Machine-learning estimates, not calculations

{"compound": "monoclinic HfO2", "system": "N_i interstitial beside aluminum replacing a hafnium atom", "method": "estimated HSE06", "binding energy (positive if they attract) (Al_Hf(-1) + N_i(-3) → Al_Hf–N_i(-4)) [eV]": -0.15}
{"compound": "cubic Y2O3", "system": "substitutional Se on the O sublattice next to Ti in place of one Y atom", "method": "ML-estimated HSE06", "energy lowering upon pairing, Se_O(0) + Ti_Y(0) → Se_O–Ti_Y(0) [eV]": 0.85}
{"compound": "rutile GeO2", "system": "complex of substitutional As on the Ge sublattice and a C atom at an interstitial site", "method": "ML-HSE06", "reaction energy gain for As_Ge(+1) + C_i(+2) → As_Ge–C_i(+3) [eV]": -0.23}
{"compound": "3C-SiC", "system": "nearest-neighbour pair of the Ge-on-C substitution and interstitial Fe", "method": "estimated HSE06", "charge-neutral pair binding energy [eV]": 0.17}
{"compound": "zinc-blende AlAs", "space_group": "F-43m", "system": "extra N atom between lattice sites with the In-on-Al substitution as its nearest neighbour", "method": "estimated HSE06", "stabilization energy of the pair in In_Al(0) + N_i(0) → In_Al–N_i(0) [eV]": 0.09}
{"compound": "zinc-blende InP", "system": "substitutional Ba on the In sublattice next to a Na_In substitution", "method": "ML-estimated HSE06", "remark": "shallow levels aren't counted", "transition level below conduction band (-2/-3) [eV]": 0.3}
{"compound": "wurtzite GaN", "system": "C_Ga-Cl_N pair", "method": "surrogate HSE06", "remark": "shallow levels aren't counted", "transition level above valence band (+1/0) [eV]": 3.06}
{"compound": "zinc-blende GaSb", "system": "nearest-neighbour configuration of substitutional C on the Ga site and Zn substituting for Ga", "method": "ML-predicted HSE06", "binding energy (positive if they attract) (between neutral defects) [eV]": 1}
{"compound": "diamond", "system": "I_C-S_C complex", "method": "ML-estimated HSE06", "remark": "shallow levels aren't counted", "ε(+3/+2) measured down from the conduction band edge [eV]": 4.26}
{"compound": "h-BN", "system": "Al replacing a B atom next to Zn substituting for B", "method": "ML-HSE06", "complex binding energy, Al_B(0) + Zn_B(-1) → Al_B–Zn_B(-1) [eV]": -0.05}
{"compound": "hexagonal La2O3", "space_group": "P-3m1", "system": "Hf occupying one La site with the P-on-O substitution as its nearest neighbour", "method": "ML-estimated HSE06", "remark": "shallow levels aren't counted", "location of ε(+4/+2) above the valence band edge [eV]": 2.37}
{"compound": "2H-MoS2", "space_group": "P63/mmc", "system": "Sn_Mo-Ta_Mo complex", "method": "ML-HSE06", "remark": "shallow levels aren't counted", "charge transition level (-2/-3) below the conduction band minimum [eV]": 0.33}
{"compound": "c-Si", "system": "B_Si-S_Si complex", "method": "estimated HSE06", "binding energy (attraction positive) for B_Si(-1) + S_Si(+1) → B_Si–S_Si(0) [eV]": 0.5}
{"compound": "zinc-blende SiGe", "system": "one Li atom in an interstitial position and the Ge_i defect side by side, an ordered alloy", "method": "ML-HSE06", "binding energy at E_F = the valence band's top [eV]": -0.36}
{"compound": "alpha-Al2O3", "space_group": "R-3c", "system": "nearest-neighbour configuration of the V_Al defect and C occupying one O site", "method": "estimated HSE06", "binding energy (positive if they attract) (C_O(+3) + v_Al(0) → C_O–v_Al(+3)) [eV]": 7.51}
{"compound": "Si3N4", "space_group": "P63/m", "system": "Pd_int with charge +1, β-phase", "method": "ML-HSE06", "diffusion barrier [eV]": 0.26}
{"compound": "HfSiO4", "space_group": "I41/amd", "system": "interstitial S, q = 0, zircon-type", "method": "ML-estimated HSE06", "migration barrier [eV]": 0.52}
{"compound": "bixbyite In2O3", "system": "+4 state of Mn atom at an interstitial site", "method": "ML-HSE06", "diffusion barrier [eV]": 1.3}
{"compound": "HfZrO4", "space_group": "Pc", "system": "Mn on the Hf site paired with an O interstitial, an ordered alloy", "method": "ML-predicted HSE06", "binding energy (Fermi level at the conduction band's bottom) [eV]": -0.23}
{"compound": "sinoite (Si2N2O)", "system": "single Na atom replacing Si immediately neighbouring F on the O sublattice", "method": "surrogate HSE06", "remark": "shallow levels aren't counted", "transition level above valence band (-2/-4) [eV]": 6.15}
{"compound": "β-Ga2O3", "system": "As in place of one O atom next to Ge substituting for Ga", "method": "ML-estimated HSE06", "binding energy associated with As_O(-1) + Ge_Ga(+1) → As_O–Ge_Ga(0) [eV]": 0.77}
{"compound": "anatase TiO2", "space_group": "I41/amd", "system": "Si on Ti's site next to Y on Ti's site", "method": "ML-HSE06", "remark": "shallow levels aren't counted", "transition level for +1/0 relative to the VBM [eV]": 1.02}
{"compound": "InGaZnO4", "space_group": "P2/m", "system": "complex of Zn on the O sublattice and Al on the Zn sublattice at nearest-neighbour separation, an ordered alloy", "method": "estimated HSE06", "pair binding energy for a Fermi level at the valence band's top [eV]": -1.36}
{"compound": "alpha-quartz SiO2", "system": "single P atom replacing O immediately neighbouring one O atom in an interstitial position", "method": "ML-estimated HSE06", "remark": "shallow levels aren't counted", "transition level above valence band (+3/+2) [eV]": 0.85}